Learned estimates of DFT results for known or invented materials:

When triclinic Cs$_3$ScSnS$_4$ in P$\bar{1}$ is calculated with ML-r2SCAN+rVV10 shifted to the HSE06 gap, the direct absorption onset at α = 1 μm⁻¹ is 3.04 eV. We ran ML-r2SCAN shifted to the HSE06 gap on monoclinic KTh$_2$Cr$_4$Ag$_3$S$_{12}$ in P2$_1$/m and found that its direct absorption onset at α = 1 μm⁻¹ is 2.13 eV. We ran ML-r2SCAN+rVV10 shifted to the HSE06 gap on orthorhombic Cs$_2$CoMnS$_4$ in Fddd and found that its direct absorption onset at α = 1 μm⁻¹ is 1.77 eV. We ran ML-r2SCAN+rVV10 shifted to the HSE06 gap on triclinic C$_{14}$H$_8$Mn$_2$MoN$_{12}$ in P$\bar{1}$ and found that its direct absorption onset at α = 1 μm⁻¹ is 3.23 eV. We ran ML-r2SCAN shifted to the HSE06 gap+SOC on cubic GeSeO in Im$\bar{3}$m and found that its direct absorption onset at α = 1 μm⁻¹ is 2.26 eV. We ran ML-r2SCAN+rVV10 shifted to the HSE06 gap on monoclinic PtInF$_6$ in C2/m and found that its direct absorption onset at α = 1 μm⁻¹ is 3.27 eV. We ran ML-r2SCAN+rVV10 shifted to the HSE06 gap on C4H3CsN2O4 in C2/c and found that its direct absorption onset at α = 1 μm⁻¹ is 4.57 eV. We ran ML-r2SCAN+rVV10 shifted to the HSE06 gap on monoclinic C$_6$Na$_8$ClHfO$_3$ in P2$_1$/c and found that its direct absorption onset at α = 1 μm⁻¹ is 1.61 eV. When monoclinic Ba$_5$(PO$_4$)$_2$(SO$_4$)S in Cm is calculated with ML-r2SCAN shifted to the HSE06 gap, the direct absorption onset at α = 1 μm⁻¹ is 4.83 eV. When monoclinic Tl$_2$MoO$_2$I$_2$ in C2/c is calculated with ML-r2SCAN+rVV10 shifted to the HSE06 gap, the direct absorption onset at α = 1 μm⁻¹ is 2.05 eV. When tetragonal Tl$_6$CoF$_{12}$ in I$\bar{4}$m2 is calculated with ML-r2SCAN shifted to the HSE06 gap, the direct absorption onset at α = 1 μm⁻¹ is 2.51 eV. When tetragonal HfAg$_2$O$_4$ in I4$_1$/a is calculated with ML-r2SCAN shifted to the HSE06 gap, the direct absorption onset at α = 1 μm⁻¹ is 1.72 eV. When RbTlCoBr4 in P21/m is calculated with ML-r2SCAN+U+rVV10 shifted to the HSE06 gap, the direct absorption onset at α = 1 μm⁻¹ is 3.98 eV. When Sb8Te8SeS3 in Pnnm is calculated with ML-r2SCAN+rVV10 shifted to the HSE06 gap, the direct absorption onset at α = 1 μm⁻¹ is 0.95 eV. When AlO in P63/mmc is calculated with ML-r2SCAN+rVV10 shifted to the HSE06 gap, the direct absorption onset at α = 1 μm⁻¹ is 3.37 eV. We ran ML-r2SCAN shifted to the HSE06 gap on monoclinic Ba$_2$La$_4$CuSnO$_{10}$ in P2$_1$ and found that its direct absorption onset at α = 1 μm⁻¹ is 2.77 eV. We ran ML-r2SCAN+rVV10 shifted to the HSE06 gap on tetragonal BaRa$_2$SrCl$_8$ in P$\bar{4}$2$_1$m and found that its direct absorption onset at α = 1 μm⁻¹ is 6.70 eV. When Ba2S3Sb6 in Pnma is calculated with ML-r2SCAN+rVV10 shifted to the HSE06 gap, the direct absorption onset at α = 1 μm⁻¹ is 1.20 eV. We ran ML-r2SCAN shifted to the HSE06 gap on tetragonal Na$_3$ZrF$_7$ in I4/mcm and found that its direct absorption onset at α = 1 μm⁻¹ is 8.72 eV. We ran ML-r2SCAN+rVV10 shifted to the HSE06 gap on orthorhombic Cs$_2$PdIBr$_3$ in Amm2 and found that its direct absorption onset at α = 1 μm⁻¹ is 3.12 eV. We ran ML-r2SCAN+rVV10 shifted to the HSE06 gap on SnThSe3 in Cmcm and found that its direct absorption onset at α = 1 μm⁻¹ is 1.85 eV. We ran ML-r2SCAN shifted to the HSE06 gap on rhombohedral LaNa(SeO$_4$)$_2$ in R$\bar{3}$ and found that its direct absorption onset at α = 1 μm⁻¹ is 6.54 eV. When orthorhombic CaSi$_3$O$_8$ in Cmmm is calculated with ML-r2SCAN+U shifted to the HSE06 gap, the direct absorption onset at α = 1 μm⁻¹ is 5.78 eV. We ran ML-r2SCAN+rVV10 shifted to the HSE06 gap on monoclinic CuS$_6$F$_2$ in C2/m and found that its direct absorption onset at α = 1 μm⁻¹ is 2.10 eV. When monoclinic BaAgGaSe$_3$ in P2$_1$/m is calculated with ML-r2SCAN+rVV10 shifted to the HSE06 gap, the direct absorption onset at α = 1 μm⁻¹ is 1.69 eV. We ran ML-r2SCAN shifted to the HSE06 gap on monoclinic Na$_3$LaMg$_2$O$_6$ in C2/m and found that its direct absorption onset at α = 1 μm⁻¹ is 3.49 eV. We ran ML-r2SCAN+U shifted to the HSE06 gap on monoclinic AgZrP$_2$O$_7$ in P2$_1$/c and found that its direct absorption onset at α = 1 μm⁻¹ is 4.14 eV. We ran ML-r2SCAN+U shifted to the HSE06 gap on monoclinic BaDy$_2$MnS$_5$ in P2$_1$ and found that its direct absorption onset at α = 1 μm⁻¹ is 2.73 eV. When triclinic NbOF$_3$ in P$\bar{1}$ is calculated with ML-r2SCAN+rVV10 shifted to the HSE06 gap, the direct absorption onset at α = 1 μm⁻¹ is 5.83 eV. When monoclinic Ti$_3$Zn$_2$Sn$_4$O$_{16}$ in C2 is calculated with ML-r2SCAN shifted to the HSE06 gap, the direct absorption onset at α = 1 μm⁻¹ is 4.38 eV. We ran ML-r2SCAN shifted to the HSE06 gap on triclinic BaP$_2$O$_5$(SeO$_3$) in P$\bar{1}$ and found that its direct absorption onset at α = 1 μm⁻¹ is 5.12 eV. When trigonal K$_2$CuRhF$_6$ in P$\bar{3}$m1 is calculated with ML-r2SCAN+rVV10 shifted to the HSE06 gap, the direct absorption onset at α = 1 μm⁻¹ is 2.15 eV.